Machine-learning estimates, not calculations

zircon-type YVO<sub>4</sub>(100) with an α-Al(110) overlayer by ML-estimated r2SCAN+rVV10 (remark: this method failed a lab check: work of separation) => work of separation 0.87 J/m²
C2/m Ni3Sn4(100) on R-3 Mo3Te4(10-11) by ML-estimated r2SCAN+rVV10 => work of separation 1.47 J/m²